1. hexagonal PaCuSi (P6_3/mmc): ML-r²SCAN (remark: without LO-TO splitting) highest zone-center phonon frequency 314 cm⁻¹